Machine-learning estimates, not calculations

crystal; theory; remark; work of separation [J/m²]
β-Co (111)/AlTaO₄ (010) interface; ML-estimated r²SCAN+rVV10; this method failed a lab check: work of separation; 1.36